Surrogate-model predictions

Within estimated r2SCAN+rVV10, I4/mcm Pt3Ge(101) on P4132 Mo3Al2C(100) is found to have a work of interfacial separation of 4.11 J/m2.

Within estimated r2SCAN+rVV10, the Ti(10-10)/ZnPdF6(0001) interface (remark: this method failed a lab check: work of separation) is found to have a work of interfacial separation of 9.1 J/m2.

Within estimated r2SCAN+rVV10, the Pt2Ge3(001)/PtTe(0001) interface is found to have a work of interfacial separation of 0.95 J/m2.

Within estimated r2SCAN+rVV10, Ir(001) on SrO-ended SrTiO3(001) (cubic perovskite structure) (remark: this method failed a lab check: a work of adhesion's change between two substrates) is found to have a work of separation (WoS) of 1.23 J/m2.

the PrCd(111)/GdGaO3(110) interface was studied in estimated r2SCAN+rVV10 (remark: this method failed a lab check: work of separation), where its work of interfacial separation equals 1.93 J/m2.

Within estimated r2SCAN+rVV10, the YB12(100)/Ho2O3(100) interface (remark: this method failed a lab check: work of separation) is found to have a work of interfacial separation of 1.47 J/m2.

P63/mcm Hf5Al3N(0001) on P63/mcm Hf5Si3(0001) was studied in estimated r2SCAN+rVV10, where its work of interfacial separation equals 4.48 J/m2.

the hexagonal Co(10-11)/CoGe(001) interface was studied in estimated r2SCAN+rVV10, where its work of interfacial separation equals 3.4 J/m2.